# Predictions of a model fitted to DFT (not simulated directly)

an ML model of a dielectric-dependent hybrid + SOC run on interface of La0.5Y0.5ScO3 with Ba0.5Ca0.5Hf0.5Ti0.5O3, strained to GdScO3 (001) (remark: this method failed a lab check) finished: electron barrier from the first layer into the second = -2.2 eV
an ML model of a dielectric-dependent hybrid + SOC run on β-Al0.75Ga1.25O3/β-AlGaO3 on β-Al0.25Ga1.75O3(−201) (remark: this method failed a lab check) finished: electron barrier from the first layer into the second = 0.3 eV
an ML model of a dielectric-dependent hybrid + SOC run on interface of β-Ga2O3 with β-Al0.75In0.5Ga0.75O3, strained to β-AlGaO3 (−201) (remark: this method failed a lab check) finished: electron barrier from the first layer into the second = 0.1 eV
an ML model of a dielectric-dependent hybrid + SOC run on K0.5Ag0.5Ta0.5Nb0.5O3/NaSbO3 on SrZrO3(001) (remark: this method failed a lab check) finished: electron barrier from the first layer into the second = -1.2 eV
an ML model of a dielectric-dependent hybrid + SOC run on interface of NaSbO3 with SrSnO3, strained to KTa0.5Sb0.5O3 (001) (remark: this method failed a lab check) finished: electron barrier from the first layer into the second = 1.5 eV
an ML model of a dielectric-dependent hybrid + SOC run on interface of SrZr0.75Hf0.25O3 with BaSnO3, strained to BaZr0.5Sn0.5O3 (001) (remark: this method failed a lab check) finished: electron barrier from the first layer into the second = -3.0 eV
an ML model of a dielectric-dependent hybrid + SOC run on β-AlIn0.25Ga0.75O3/β-AlGaO3 on β-Ga2O3(001) (remark: this method failed a lab check) finished: electron barrier from the first layer into the second = 0.4 eV
an ML model of a dielectric-dependent hybrid + SOC run on interface of β-Al0.75Ga1.25O3 with β-Al1.5In0.5O3, strained to β-Al1.5In0.5O3 (−201) (remark: this method failed a lab check) finished: electron barrier from the first layer into the second = 0.5 eV